Estimates, from a fitted model

# ML-estimated Debye temperature θ_D [K]; ML-estimated melting point [K]; ML-estimated formation enthalpy [eV/atom]
Ba$_{2}$NbInS$_{6}$ | 257 1468 -1.57
Eu3Er6Ag2Cr2S16 | 258 1670 -1.88
HfGeP | 406 1822 -0.95
Mn$_{3}$Si$_{2}$Au$_{6}$ | 191 1140 -0.18
Al$_{0.61}$Co$_{1.39}$ | 458 1546 -0.31
MnPtAgSb | 158 1199 -0.31
Cu$_{4}$GdMg [F$\bar{4}$3m] | 282 1163 -0.21
Mo5Si0.2As2.8 | 383 1862 -0.25